# Machine-learning estimates for possibly hypothetical materials (not first-principles results)

ML-r²SCAN+rVV10 run on melt-quenched amorphous Sc-Zr-Sr-O-N (cation ratio Sc:Zr:Sr = 71:15:14, N/(N+O) = 0.42) (remark: a learned potential made the glass) finished: mass density ρm = 4.2 g/cm^3
ML-r²SCAN+rVV10 with HSE06 band edges run on Fddd TiSi2 (111) deposited on I41/amd TiO2 (101) (remark: this method failed a lab check) finished: barrier height ΦBn = 0.1 eV
ML-DFT-r2SCAN run on Y2GaHf3N3 (space group C2/m) finished: mean linear CTE at 300 K = 7 ppm/°C
ML-r²SCAN+rVV10 with HSE06 band edges run on 1L-WSSe (Se side down)/HfSiS (remark: this method failed a lab check) finished: barrier height ΦBn = 1.5 eV
ML-DFT-r2SCAN run on Y3Be3RhSe2 (space group P-62m) finished: compression modulus = 89 GPa
ML-r²SCAN+rVV10 run on Au(111) on Al-ended Nb2AlC(0001) (211 MAX structure) (remark: this method failed a lab check) finished: ideal work of separation (W_sep) = 3.3 J/m2
ML-DFT-r2SCAN run on amorphous SiO2/HfO2 with an oxide layer of 75% Rb and 25% Dy (remark: a learned potential made the glass; this method failed a lab check; the HfO2 is largely crystalline) finished: ΔVth = -1.72 V
ML-r²SCAN+D3 run on melt-quenched amorphous Ge–Si–S (26 at.% Ge, 13 at.% Si and 61 at.% S) (remark: a learned potential made the glass) finished: form. energy = -0.4 eV atom⁻¹
ML-RPBE run on (110)-oriented GaAg surface (space group Pm-3m) finished: adsorption energy of atomic oxygen at the GGA-RPBE level = 0.4 eV
ML-DFT-r2SCAN run on Li2Al2W3TeO16 (space group P2) finished: compression modulus = 140 GPa
ML-r²SCAN+rVV10 with HSE06 band edges run on P63/mmc Mg (10-11) deposited on I4/mcm KInTe2 (110) (remark: this method failed a lab check) finished: barrier height ΦBn = 0.3 eV
ML-DFT-r2SCAN run on BaF2 (space group Fm-3m), v_Ba (q = 0) defect, under barium-rich conditions finished: E_f = 14.6 eV
ML-DFT-r2SCAN run on Lu3Si5/GaP (110) finished: interface energy E_int = 0.0 J/m2
ML-r²SCAN+rVV10 run on amorphous Ni62W38 oxynitride with 13% N (remark: a learned potential made the glass) finished: Young's modulus of elasticity = 71 GPa
ML-DFT-r2SCAN run on PuRhIn5 (space group P4/mmm), v_Pu (q = 0) defect, under plutonium-rich conditions finished: E_f = 2.2 eV
ML-r²SCAN+rVV10 run on P-4m2 AlInAs2 (100) [zincblende (110)] deposited on Fm-3m Na2S (110), fit 2 (remark: this method failed a lab check) finished: separation work = 1.0 J/m2
ML-r²SCAN+rVV10 run on Pnnm OsP2(010) on F-43m ZnS(110) (remark: this method failed a lab check) finished: separation work = 0.9 J/m2
ML-DFT-r2SCAN run on Cu21W11Se4Sb40 (space group C2) finished: rigidity modulus = 37 GPa
ML-r²SCAN+rVV10, quasi-harmonic to first order run on Ce2NiSb4 (space group P-4m2) finished: mean linear thermal expansion coefficient at 300 K from r2SCAN = 12 ppm/°C
ML-DFT-HSE06 run on Sr2GaGeN (space group P21/m) finished: high-frequency dielectric constant ε∞ = 10
ML-r²SCAN+rVV10 run on melt-quenched amorphous SnBInOx (Sn:B:In = 84:13:3) (remark: a learned potential made the glass) finished: mass density ρm = 6.2 g/cm^3
ML-DFT-r2SCAN run on ZrPt5Nb6 (space group I4mm) finished: formation enthalpy = -0.6 eV atom⁻¹
ML-DFT-HSE06 run on ZrSe4 (space group C2/c), Cl_Se defect (remark: further charges may be stable) finished: trap level Et − Ev (0/-) = 0.6 eV
ML-r²SCAN+rVV10 run on melt-quenched amorphous BaTiOx (Ba:Ti = 77:23) (remark: a learned potential made the glass) finished: Young's modulus of elasticity = 43 GPa
ML-DFT-r2SCAN run on double perovskite Sr2InSbO6 finished: rigidity modulus = 75 GPa
ML-DFT-HSE06 run on Ag3RuCl6 (space group P-31c) finished: estimated band-gap energy = 1.6 eV
ML-DFT-HSE06 run on (0001)-oriented Cs2SrTaO3F3 surface (space group R3m), from the bulk band edges finished: E_vac − E_VBM = 5.4 eV
an ML model of a dielectric-dependent hybrid + SOC run on interface of β-(Al0.375Ga0.625)2O3 with β-(Al0.75Ga0.25)2O3 grown on β-Ga2O3(001) (remark: this method failed a lab check) finished: valence-band offset (β-Al0.75Ga1.25O3 minus β-Al1.5Ga0.5O3) = 0.2 eV
ML-DFT-r2SCAN run on FeCo3 (space group I4/mmm) finished: plasma frequency ωp = 7.2 eV
ML-PBE0 run on ordered Ba0.25Sr1.75GaSbO6 (space group P-4) (remark: without LO-TO splitting) finished: top zone-centre optical mode = 802 cm⁻¹
ML-r²SCAN+rVV10 run on TlYSe2 (space group R-3m) finished: direction-averaged phonon thermal conductivity of the isotopically pure crystal at 300 K from the Boltzmann transport equation with r2SCAN = 1.7 W/m-K
ML-r²SCAN+rVV10 run on Fm-3m HoTe (100) deposited on I-42d CuInSe2 (110) (remark: this method failed a lab check) finished: separation work = 1.0 J/m2